However they are worded, all statements below give machine-learned estimates of the named method's results, not calculations or measurements. Some random noise has been added.

In the estimated HSE06 description of Au substituting for Si and one Au atom in an interstitial position on neighbouring sites in Si (Fd-3m), the binding energy (neutral pair relative to its separate neutral parts, positive if bound) is about 1.21 eV.
Entry for the nearest-neighbour configuration of Zr at a site normally held by Ge and the H_i defect in SiGe: estimated HSE06 defect binding energy (pair and separate parts all uncharged, positive means bound) = 1.38 eV.
At the estimated HSE06 level, the pair dissociation energy (energy needed to split the neutral pair into isolated neutral defects) for germanium with one Al atom in an interstitial position sitting right next to a substitutional Mn atom is about 2.5 eV.
The estimated HSE06 association energy (energy released on pairing, with all species neutral) for the nearest-neighbour pair of one P atom in place of a host Ga atom and an empty N lattice site in wurtzite GaN is 0.9 eV.
The entry for RuAl(110) on YB2(10-11) (aluminium diboride structure) with P at a dose of 1.4e15 cm^-2 trapped beneath the film (remark: this method has passed no lab check, and failed one on pairs that react) records the estimated r2SCAN+rVV10 work of adhesion (energy per area to part the interface into relaxed surfaces, leaving the impurity where the energy is lower) as 2.8 J/m2.
For reference, the estimated HSE06 neutral complex binding energy for substitutional Se and an extra N atom between lattice sites in adjacent positions in the silicon lattice is 1.0 eV.
For the association energy (energy released on pairing, with all species neutral) of F on the Ge sublattice directly beside a single F atom replacing Ge in SiGe, ordered as zinc blende (the real alloy is random), estimated HSE06 yields 1.77 eV.
For the defect in silicon made by adding an interstitial Cr atom to the vacancy-dopant cluster N3V, the estimated HSE06 capture energy (drop in energy on adding one neutral interstitial to the neutral cluster) is 0.8 eV.
Estimated r2SCAN puts the relaxed adhesion energy (work per area to split the interface, minimized over which surface keeps the impurity) for the La(111)/B-ended aluminium diboride-type ZrB2(0001) junction incorporating O at a coverage of 1 ML (remark: not checked against measurements) at 0.3 J/m2.
